Calculated results with some random noise added

[approximate HSE06] GaN, B_{Ga}–Al_{Ga} pair: binding energy (positive if they attract) (between neutral defects) = -0.6 eV
[approximate HSE06] HfO2 in Pca2_1, Ta_{Hf}–Mg_{Hf} pair (remark: some electrons of Mg_Hf–Ta_Hf(-7) may be the host's own; Mg_Hf–Ta_Hf(-7) may not be converged; some electrons of Ta_Hf(-5) may be the host's own; Ta_Hf(-5) may not be converged): binding energy (positive if they attract) (Mg_Hf(-2) + Ta_Hf(-5) → Mg_Hf–Ta_Hf(-7)) = -1.58 eV
[approximate HSE06] corundum (Al2O3), Vac_{O}–Vac_{O} pair: binding energy (positive if they attract) (v_O(+2) + v_O(+2) → v_O–v_O(+4)) = -0.95 eV
[approximate HSE06] ordered Hf0.5Zr0.5O2 in Pc, Sr_{Hf}–C_{O} pair, an ordered alloy (remark: the host may rearrange around C_O–Sr_Hf(+2); the host may rearrange around C_O(+4)): binding energy (positive if they attract) (C_O(+4) + Sr_Hf(-2) → C_O–Sr_Hf(+2)) = 1.46 eV
[approximate HSE06] wurtzite AlN in P63mc, Ca on Al's site next to Ca on Al's site: binding energy (positive if they attract) (Ca_Al(-1) + Ca_Al(-1) → Ca_Al–Ca_Al(-2)) = -0.68 eV
[approximate HSE06] InGaZnO4 in P2/m, Al on Ga's site next to a vacancy of In, an ordered alloy (remark: Al_Ga–v_In(-2) can rearrange into a lower defect; Al_Ga–v_In can rearrange into a lower defect): binding energy (positive if they attract) (Al_Ga(0) + v_In(-2) → Al_Ga–v_In(-2)) = -0.13 eV
[approximate HSE06] monoclinic Ga2O3, Mg_{Ga}–Fe_{Ga} pair: binding energy (positive if they attract) (Fermi level at the conduction band's bottom) = -0.28 eV
[approximate HSE06] α-quartz SiO2 in P3_221, Hf_{Si}–Ga_{Si} pair (remark: Ga_Si–Hf_Si(-1) is lower with its parts further apart): binding energy (positive if they attract) (Ga_Si(-1) + Hf_Si(0) → Ga_Si–Hf_Si(-1)) = -0.28 eV
[approximate HSE06] ZnO, N_{O}–Cu_{Zn} pair: binding energy (positive if they attract) (between neutral defects) = 0.67 eV
[approximate HSE06] GaAs, Zn_{Ga}–Sn_{Ga} pair: binding energy (positive if they attract) (Fermi level at mid-gap) = 0.32 eV
[approximate HSE06] zircon-type HfSiO4, H_{i}–P_{Si} pair (remark: some electrons of P_Si–H_i(-4) may be the host's own; some electrons of P_Si(-3) may be the host's own): binding energy (positive if they attract) (P_Si(-3) + H_i(-1) → P_Si–H_i(-4)) = -0.23 eV
[approximate HSE06] monoclinic ZrO2 in P21/c, F on O's site next to a vacancy of O: binding energy (positive if they attract) (F_O(+1) + v_O(+1) → F_O–v_O(+2)) = -0.47 eV